Machine-learning estimates, not calculations

crystal	case	functional	remark	(3+/+) charge transition level above the VBM [eV]
ferroelectric orthorhombic hafnium dioxide	complex formed by N replacing O and S replacing O (N_O–S_O)	surrogate HSE06 hybrid DFT	shallow levels aren't counted	1.94